Estimates from a network trained on simulations:

Sr(ClO3)2 (space group C2/c); ML-HSE06 hybrid DFT; electronic permittivity 2.50